Neural-network predictions:

a-Se0.61Ge0.17As0.11Si0.11
functional: an ML model of a learned potential
ρ_mass: 3.80 g/cm³